Crystal & Symmetry & Case & Method & Remark & Result \\
\hline
amorphous Si24Sb6Te70 & - & - & an ML model of a learned potential & - & ρ$_{mass}$ 4.66 g/cm³ \\
Nb2O5 & C2/m & (010) surface, from the bulk band edges & ML-HSE06 & - & ionization potential 7.66 eV \\
NaAc3CdO6 & R3m & - & ML-r2SCAN & - & estimated electronic band gap 2.31 eV \\
orthorhombic TiPtZn$_2$ & #51 & - & ML-r2SCAN & - & ΔH$_f$ -0.55 eV/atom \\
melt-quenched amorphous In$_2$O$_3$–SiO$_2$–SnO$_2$–ZnO (36.1 mol% In$_2$O$_3$, 43.5 mol% SiO$_2$, 10.9 mol% SnO$_2$, 9.5 mol% ZnO) & - & - & ML-r2SCAN & a learned potential made the glass & static dielectric constant ε$_0$ 11.4 \\
Si–Si$_{1-x}$Ge$_x$ (x = 0.40625) heterointerface (substrate: Zn$_{0.25}$Ge$_{0.75}$(001)) & - & - & ML-HSE06+SOC & this method failed a lab check & conduction band offset ΔE$_c$ (positive if lower in Si) 0.34 eV \\
melt-quenched amorphous Nb$_2$O$_5$-Al$_2$O$_3$ (molar ratio 91:9) & - & - & ML-r²SCAN+rVV10 & a learned potential made the glass & mass density ρ$_m$ 4.07 g/cm³ \\
melt-quenched amorphous GeO$_2$–Nb$_2$O$_5$–Y$_2$O$_3$ (85.7 mol% GeO$_2$, 8.6 mol% Nb$_2$O$_5$, 5.7 mol% Y$_2$O$_3$) & - & - & ML-r²SCAN+rVV10 & a learned potential made the glass & mass density ρ$_m$ 4.05 g/cm³ \\
trigonal HfSe$_2$ & #164 & N replacing Se (N$_{\mathrm{Se}}$), in the growth that favours it most & ML-r²SCAN+rVV10 with HSE06 band edges & further charges may be stable & defect formation energy with E$_F$ halfway between the VBM and CBM 0.69 eV \\
orthorhombic TlZn$_2$InSnF$_{10}$(101) surface & #74 & - & ML-r2SCAN & - & ionization potential 6.30 eV \\
monoclinic Na$_7$Y$_7$Tl$_{16}$AgBiCl$_{48}$ & #14 & - & ML-r²SCAN+rVV10 & - & effective mass of holes 6.8 m0 \\
orthorhombic Y$_3$Ag$_2$In$_9$(123) surface & #71 & - & ML-r2SCAN & - & E$_{vac}$ − E$_F$ 4.11 eV \\